monoclinic Mg2ZnS3 [C2/m, No. 12] | ML-DFT (r2SCAN) | predicted E_g 2.8 eV
R-3m Ti5Al2C3(0001) on Fd-3m ZnAl2O4(110) | ML-r2SCAN+rVV10 with HSE06 band edges (remark: this method failed a lab check) | Schottky barrier height for electrons 2.1 eV
ZrNb2Mn3 [P4/mmm], (102) surface | ML-DFT (r2SCAN) | vacuum work function 3.9 eV
triclinic Cs3AlAs2(110) surface [P-1, No. 2], from the bulk band edges | ML-r2SCAN+rVV10 | ionization potential (IP) 1.8 eV